Surrogate-model predictions for possibly hypothetical materials:

ML-r2SCAN predicts that a-(Al2O3)0.411(Y2O3)0.393(La2O3)0.065(SiO2)0.131 (remark: a learned potential made the glass) has a formation energy per atom (ΔE_f) of -3.44 eV atom⁻¹.
ML-r2SCAN+D3 predicts that amorphous Cl34S47Se19 (remark: a learned potential made the glass) has a formation energy per atom (ΔE_f) of -0.11 eV atom⁻¹.
ML-r2SCAN+D3 gives amorphous Si18Se48Te34 (remark: a learned potential made the glass) a formation energy per atom (ΔE_f) of -0.14 eV atom⁻¹.
ML-r2SCAN+D3 gives a-Si22Te78 (at.%) (remark: a learned potential made the glass) a formation energy per atom (ΔE_f) of 0.05 eV atom⁻¹.
ML-r2SCAN gives amorphous Mg50Y43Ta7 oxide (remark: a learned potential made the glass) a formation energy per atom (ΔE_f) of -3.19 eV atom⁻¹.
ML-r2SCAN gives a-(SiO2)0.531(SrO)0.398(TiO2)0.051(Ta2O5)0.02 (remark: a learned potential made the glass) a formation energy per atom (ΔE_f) of -3.13 eV atom⁻¹.
ML-r2SCAN+D3 predicts that a-Ge20Sb22Te7Se24S27 (at.%) (remark: a learned potential made the glass) has a formation energy per atom (ΔE_f) of -0.15 eV atom⁻¹.
ML-r2SCAN+D3 gives a-Ge37Si12Te12Se39 (at.%) (remark: a learned potential made the glass) a formation energy per atom (ΔE_f) of -0.11 eV atom⁻¹.
ML-r2SCAN+D3 gives a-Ta12Si28Sb18Te26Se16 (at.%) (remark: a learned potential made the glass) a formation energy per atom (ΔE_f) of -0.19 eV atom⁻¹.
ML-r2SCAN+D3 gives amorphous Ge28Sb59S13 (remark: a learned potential made the glass) a formation energy per atom (ΔE_f) of 0.00 eV atom⁻¹.
ML-r2SCAN+D3 predicts that a-Si43Sb14Se22S21 (at.%) (remark: a learned potential made the glass) has a formation energy per atom (ΔE_f) of -0.24 eV atom⁻¹.
ML-r2SCAN+D3 gives a-Ga30Ge2Te62S6 (at.%) (remark: a learned potential made the glass) a formation energy per atom (ΔE_f) of -0.21 eV atom⁻¹.
ML-r2SCAN predicts that a-Si0.57Sc0.24La0.19O1.554N0.154 (remark: a learned potential made the glass) has a formation energy per atom (ΔE_f) of -3.09 eV atom⁻¹.
ML-r2SCAN predicts that a-La0.65Si0.35O0.891N0.523 (remark: a learned potential made the glass) has a formation energy per atom (ΔE_f) of -2.65 eV atom⁻¹.
ML-r2SCAN predicts that amorphous Si59Ce21Al20 oxide (remark: a learned potential made the glass) has a formation energy per atom (ΔE_f) of -2.90 eV atom⁻¹.
ML-r2SCAN+D3 gives a-Pb35Se50S15 (at.%) (remark: a learned potential made the glass) a formation energy per atom (ΔE_f) of -0.40 eV atom⁻¹.
ML-r2SCAN+D3 predicts that a-As12Te88 (at.%) (remark: a learned potential made the glass) has a formation energy per atom (ΔE_f) of 0.12 eV atom⁻¹.
ML-r2SCAN+D3 predicts that a-Al16As29Se55 (at.%) (remark: a learned potential made the glass) has a formation energy per atom (ΔE_f) of -0.32 eV atom⁻¹.
ML-r2SCAN gives a-(TiO2)0.428(SiO2)0.416(Al2O3)0.156 (remark: a learned potential made the glass) a formation energy per atom (ΔE_f) of -3.01 eV atom⁻¹.
ML-r2SCAN+D3 gives a-Al4Ge28Te68 (at.%) (remark: a learned potential made the glass) a formation energy per atom (ΔE_f) of 0.03 eV atom⁻¹.
ML-r2SCAN+D3 predicts that amorphous Ge46As6Te48 (remark: a learned potential made the glass) has a formation energy per atom (ΔE_f) of 0.07 eV atom⁻¹.
ML-r2SCAN+D3 gives a-Ge5Sb13Te29Se53 (at.%) (remark: a learned potential made the glass) a formation energy per atom (ΔE_f) of -0.02 eV atom⁻¹.
ML-r2SCAN gives a-La0.58Si0.37Ti0.05O1.181N0.353 (remark: a learned potential made the glass) a formation energy per atom (ΔE_f) of -2.95 eV atom⁻¹.
ML-r2SCAN+D3 predicts that amorphous As28H14Se46Te12 (remark: a learned potential made the glass) has a formation energy per atom (ΔE_f) of -0.14 eV atom⁻¹.
ML-r2SCAN predicts that a-Mg0.71Si0.29O1.071N0.146 (remark: a learned potential made the glass) has a formation energy per atom (ΔE_f) of -2.65 eV atom⁻¹.
ML-r2SCAN gives a-(Ga2O3)0.541(Al2O3)0.294(MgO)0.165 (remark: a learned potential made the glass) a formation energy per atom (ΔE_f) of -2.57 eV atom⁻¹.
ML-r2SCAN+D3 gives amorphous Si27As40Se33 (remark: a learned potential made the glass) a formation energy per atom (ΔE_f) of -0.14 eV atom⁻¹.
ML-r2SCAN predicts that amorphous Si80Al20 oxide (remark: a learned potential made the glass) has a formation energy per atom (ΔE_f) of -2.93 eV atom⁻¹.
ML-r2SCAN predicts that a-GeO2–ZrO2 (94 mol% GeO2, 6 mol% ZrO2) (remark: a learned potential made the glass) has a formation energy per atom (ΔE_f) of -2.16 eV atom⁻¹.
ML-r2SCAN+D3 predicts that amorphous Sb10As8S67Se15 (remark: a learned potential made the glass) has a formation energy per atom (ΔE_f) of 0.01 eV atom⁻¹.
ML-r2SCAN+D3 predicts that a-Si23Te36Se41 (at.%) (remark: a learned potential made the glass) has a formation energy per atom (ΔE_f) of -0.16 eV atom⁻¹.
ML-r2SCAN+D3 predicts that amorphous Si4Sb5S78Ge13 (remark: a learned potential made the glass) has a formation energy per atom (ΔE_f) of -0.15 eV atom⁻¹.